Learned estimates of DFT results for materials that may not exist

Compound & Space group & Case & Theory & Remark & Result \\
\hline
Rb$_{4}$Hf$_{3}$Zr$_{2}$O$_{12}$ & P2$_{1}$2$_{1}$2 & hydrogen at an interstitial site & ML-DD-RSH-CAM & further charges may be stable & trap level E$_{t}$ − E$_{v}$ (+1/0) 5.11 eV \\
Ba$_{2}$Cu$_{2}$V$_{2}$Te$_{2}$O$_{13}$ & C2/c & T/K = 300 & ML-r²SCAN & - & isotopically pure lattice thermal conductivity 1.55 W/m-K \\